Surrogate-model predictions

At the ML-HSE06 hybrid DFT level, a pair made of a substitutional Si impurity at the In site and a substitutional Y impurity at the In site in bixbyite In2O3 shows a binding energy (positive if they attract) (Fermi level at the conduction band's bottom) of 0.19 eV.
According to surrogate HSE06 hybrid DFT, Sn on Si's site next to Sn on Si's site in β-Si3N4 (P63/m) has a binding energy (positive if they attract) (Fermi level at the valence band's top) of -0.18 eV.
At the ML-estimated HSE06 hybrid DFT level, a pair made of a substitutional Li impurity at the Hf site and a substitutional Sr impurity at the Hf site in ferroelectric orthorhombic HfO2 shows a binding energy (positive if they attract) (Fermi level at the conduction band's bottom) of -0.65 eV.
According to ML-estimated HSE06 hybrid DFT, C on As's site next to Sr on B's site in cubic BAs (F-43m) has a binding energy (positive if they attract) (C_As(-1) + Sr_B(-1) → C_As–Sr_B(-2)) of 0.43 eV.
At the ML-HSE06 hybrid DFT level, a pair made of substitutional In and substitutional O in diamond cubic Si shows a binding energy (positive if they attract) (In_Si(-1) + O_Si(+1) → In_Si–O_Si(0)) of 1.78 eV.
At the estimated HSE06 hybrid DFT level, C on O's site next to La on Mg's site in MgO (Fm-3m) shows a binding energy (positive if they attract) (C_O(-1) + La_Mg(+1) → C_O–La_Mg(0)) of 0.89 eV.
At the ML-predicted HSE06 hybrid DFT level, Ag on Al's site next to interstitial C in α-Al2O3 (R-3c) shows a binding energy (positive if they attract) (Ag_Al(-2) + C_i(+2) → Ag_Al–C_i(0)) of 2.87 eV.
At the ML-predicted HSE06 hybrid DFT level, a pair made of interstitial Ga and interstitial N in wurtzite GaN shows a binding energy (positive if they attract) (Fermi level at mid-gap) of 1.92 eV.